# Estimates from a network trained on simulations for real and hypothetical materials

According to ML-r²SCAN+U shifted to the HSE06 gap, rhombohedral MnSi2Sb2P6O24 (space group R-3) has an optical constant n at 589 nm of 1.7. According to ML-r²SCAN+rVV10, orthorhombic Ta2Ca3O (space group Cmcm) has a dip reflectivity R_dip of 42 %. According to ML-DFT-r2SCAN, Cd2SrO3 (space group Cmc21) (at 300 K) has a phonon thermal conductivity of 4 W/mK. At the ML-DFT-r2SCAN level, tetragonal SnPt5CoLa (space group P4/mmm) shows a lowest plasmon energy ħω_pl of 13 eV. At the ML-DFT-r2SCAN level, monoclinic Pt4Al3Si2 (space group C2/m) shows an unscreened free-carrier plasma energy ħω_p of 5.4 eV. According to ML-r²SCAN+U+rVV10, rhombohedral MoCsCl6 (space group R3m) has an energy of the next same-spin conduction band above the lowest conduction band of 0.0 eV. According to ML-DFT-HSE06, orthorhombic Ga3LaBaO7 (space group Cmm2) has a sub-gap reflectivity R of 0.08. According to ML-r²SCAN+rVV10, a film of vanadium (110) on α-cristobalite-structured silica (101) (remark: this method failed a lab check) has a contact angle of 145 °. According to ML-DFT-r2SCAN, ZrAu2P2 (space group P1) has a single-crystal elastic constant C33 of 162 GPa. According to ML-r²SCAN+rVV10, tetragonal Cd6Cs2S7 (space group P42nm) has a vibrational Helmholtz free energy at 200 K of -6 meV/atom. At the ML-r²SCAN+rVV10 level, trigonal palladium diselenide (space group P-3m1) shows a cV(298 K) of 0.27 J/g·K. According to ML-DFT-r2SCAN, monoclinic gadolinium orthoniobate (space group P2/c) has a cohesive energy of 7.0 eV atom⁻¹.